Estimated by a model fitted to DFT

ML-r2SCAN+rVV10 predicts that Ba2ZnAs2 (110) covered by LaPd3 (110) (remark: this method failed a lab check: work of separation) has an ideal work of separation (W_sep) of 1.6 J/m^2. ML-r2SCAN+rVV10 predicts that Pm-3m LaPb3(100) on P41212 SiO2(001) (remark: this method failed a lab check: work of separation) has an ideal work of separation (W_sep) of 2 J/m^2. ML-r2SCAN+rVV10 predicts that Pm-3m NbRh3(111) on P4/mmm MnIr(101) has an ideal work of separation (W_sep) of 5.1 J/m^2. ML-r2SCAN+rVV10 predicts that Mo3B2 (110) covered by TiTc (110) has an ideal work of separation (W_sep) of 6.6 J/m^2. ML-r2SCAN+rVV10 gives iridium (110) covered by Ta2AlC (0001) an ideal work of separation (W_sep) of 6.8 J/m^2. ML-r2SCAN+rVV10 predicts that beryllium oxide (11-20) covered by titanium diboride (10-11) (remark: this method failed a lab check: work of separation) has an ideal work of separation (W_sep) of 0.8 J/m^2. ML-r2SCAN+rVV10 predicts that Ti3Ge (101) covered by indium bismuthide (102) has an ideal work of separation (W_sep) of 2.1 J/m^2. ML-r2SCAN+rVV10 predicts that copper (111) on Al-terminated vanadium aluminum carbide (0001) (remark: this method has passed no lab check, and failed one on pairs that react) has a separation work of 3.5 J/m^2.